Predictions of a model fitted to DFT for known or invented materials

[ML-r²SCAN with HSE06 band edges] Pt₂Sn₃/c-BN(110) (remark: this method failed a lab check): Schottky barrier to the conduction band = 2.3 eV
[ML-r²SCAN with HSE06 band edges] V₅Si₃/6H-SiC(0001) (remark: this method failed a lab check): Schottky barrier to the conduction band = 1.0 eV
[ML-r²SCAN with HSE06 band edges] Ta₂Co/3C-SiC(110) (remark: this method failed a lab check): Schottky barrier to the conduction band = 0.5 eV
[ML-r²SCAN with HSE06 band edges] ScPt₃/c-BN(110) (remark: this method failed a lab check): Schottky barrier to the conduction band = 3.0 eV
[ML-r²SCAN with HSE06 band edges] ZrGa2 on ZnO(10-10) (remark: this method failed a lab check): Schottky barrier to the conduction band = -0.4 eV
[ML-r²SCAN with HSE06 band edges] YIr/4H-SiC(0001) (remark: this method failed a lab check): Schottky barrier to the conduction band = 1.3 eV
[ML-r²SCAN with HSE06 band edges] HfZn₂/Si(111), with segregated Li (remark: this method failed a lab check): Schottky barrier to the conduction band = 0.3 eV
[ML-r²SCAN with HSE06 band edges] HfSi₂/Ga₂AsP(110) (remark: this method failed a lab check): Schottky barrier to the conduction band = 1.0 eV
[ML-r²SCAN with HSE06 band edges] HfW2 on Ge(111) (remark: this method failed a lab check): Schottky barrier to the conduction band = 0.5 eV
[ML-r²SCAN with HSE06 band edges] Ti₃AlC₂/c-BN(001) (remark: this method failed a lab check): Schottky barrier to the conduction band = 2.3 eV
[ML-r²SCAN with HSE06 band edges] Pd₂B/Ge(111) (remark: this method failed a lab check): Schottky barrier to the conduction band = 0.6 eV
[ML-r²SCAN with HSE06 band edges] Au₅Sn/ZnSe(001) (remark: this method failed a lab check): Schottky barrier to the conduction band = 1.1 eV
[ML-r²SCAN with HSE06 band edges] NbPt₂/c-BN(110) (remark: this method failed a lab check): Schottky barrier to the conduction band = 3.1 eV
[ML-r²SCAN with HSE06 band edges] Nb₃Se₄/Si(111) (remark: this method failed a lab check): Schottky barrier to the conduction band = 0.4 eV
[ML-r²SCAN with HSE06 band edges] ZrRu/Si(001), with segregated Ir (remark: this method failed a lab check): Schottky barrier to the conduction band = 0.4 eV
[ML-r²SCAN with HSE06 band edges] V₃B₂/diamond(111) (remark: this method failed a lab check): Schottky barrier to the conduction band = 4.0 eV
[ML-r²SCAN with HSE06 band edges] Ni2Ge on InGaP2(001) (remark: this method failed a lab check): Schottky barrier to the conduction band = 0.9 eV
[ML-r²SCAN with HSE06 band edges] Pd₅In₃/AlGaN₂(0001) (remark: this method failed a lab check): Schottky barrier to the conduction band = 1.8 eV
[ML-r²SCAN with HSE06 band edges] WIr₃/α-Ga₂O₃(112̄0) (remark: this method failed a lab check): Schottky barrier to the conduction band = 1.0 eV
[ML-r²SCAN with HSE06 band edges] CuAl on SiGe(001) (remark: this method failed a lab check): Schottky barrier to the conduction band = 0.7 eV
[ML-r²SCAN with HSE06 band edges] Fe₅Si₃/Ge(111) (remark: this method failed a lab check): Schottky barrier to the conduction band = 0.6 eV
[ML-r²SCAN with HSE06 band edges] ZrB₂/AlN(101̄0) (remark: this method failed a lab check): Schottky barrier to the conduction band = 2.6 eV
[ML-r²SCAN with HSE06 band edges] HfSn on SiGe(110) (remark: this method failed a lab check): Schottky barrier to the conduction band = 0.5 eV
[ML-r²SCAN with HSE06 band edges] Ta₂B/ZnO(0001̄) (remark: this method failed a lab check): Schottky barrier to the conduction band = 0.1 eV